Machine-learning estimates, not calculations

{"formula": "TaB2(10-12) grown on KHgF3(100)", "xc": "ML-r2SCAN+rVV10", "remark": "this method failed a lab check: work of separation", "work per unit area to separate the interface into two free surfaces [J/m2]": 3.43}
{"formula": "Ru(10-10) grown on ScAl3(110)", "xc": "ML-r2SCAN+rVV10", "work per unit area to separate the interface into two free surfaces [J/m2]": 4.09}
{"formula": "Ir2P(100) grown on K2Pt(110)", "xc": "ML-r2SCAN+rVV10", "remark": "this method failed a lab check: work of separation", "work per unit area to separate the interface into two free surfaces [J/m2]": 1.67}
{"formula": "MgWO4(010) grown on BaNiO3(11-20)", "xc": "ML-r2SCAN+rVV10", "work per unit area to separate the interface into two free surfaces [J/m2]": 1.15}
{"formula": "Sn(101) grown on MgPd(111)", "xc": "ML-r2SCAN+rVV10", "work per unit area to separate the interface into two free surfaces [J/m2]": 2.35}
{"formula": "TiGe2(010) grown on LiTl(111)", "xc": "ML-r2SCAN+rVV10", "work per unit area to separate the interface into two free surfaces [J/m2]": 1.61}
{"formula": "Ta2Se3(10-1) grown on Ag2O(100)", "xc": "ML-r2SCAN+rVV10", "remark": "this method failed a lab check: work of separation", "work per unit area to separate the interface into two free surfaces [J/m2]": 1.15}
{"formula": "Cmcm NbB(010) on I41/amd YVO4(100)", "xc": "ML-r2SCAN+rVV10", "remark": "this method failed a lab check: work of separation", "work per unit area to separate the interface into two free surfaces [J/m2]": 1.99}
{"formula": "ScBO3(10-14) grown on Al2TiO5(010)", "xc": "ML-r2SCAN+rVV10", "work per unit area to separate the interface into two free surfaces [J/m2]": 1.07}
{"formula": "Hf3Ge2(111) grown on ScGe(001)", "xc": "ML-r2SCAN+rVV10", "work per unit area to separate the interface into two free surfaces [J/m2]": 2.79}
{"formula": "Sn(101) grown on V2GaC(0001)", "xc": "ML-r2SCAN+rVV10", "work per unit area to separate the interface into two free surfaces [J/m2]": 3.32}
{"formula": "Ru(0001) on ZrO2(210) (polar orthorhombic hafnia structure)", "xc": "ML-r2SCAN+rVV10", "remark": "this method failed a lab check: a work of adhesion's change between two substrates", "reversible work per unit area to separate the interface into two free surfaces [J/m2]": 1.37}
{"formula": "LuIr2(100) grown on Pd3Sn(110)", "xc": "ML-r2SCAN+rVV10", "work per unit area to separate the interface into two free surfaces [J/m2]": 3.71}
{"formula": "Bi2S3(100) grown on BaSiF6(11-20)", "xc": "ML-r2SCAN+rVV10", "work per unit area to separate the interface into two free surfaces [J/m2]": 0.22}
{"formula": "Pd(001)–LaScO3(010) interface", "xc": "ML-r2SCAN+rVV10", "remark": "this method failed a lab check: a work of adhesion's change between two substrates", "reversible work per unit area to separate the interface into two free surfaces [J/m2]": 1.52}
{"formula": "CdSiAs2(101) grown on AgGaSe2(101)", "xc": "ML-r2SCAN+rVV10", "work per unit area to separate the interface into two free surfaces [J/m2]": 0.8}